Learned estimates of DFT results for real and hypothetical materials (not simulated directly):

Q: What does ML-r2SCAN+rVV10 give for amorphous Ca56Al34W10 oxynitride with 47% N (remark: a learned potential made the glass)?
A: The mass density ρ_m is 3.52 g/cm3.

Q: What does ML-r2SCAN+rVV10 give for Sr₄Ca₂Cl₃F₉ (space group P2₁)?
A: The predicted VBM–CBM gap is 6.51 eV.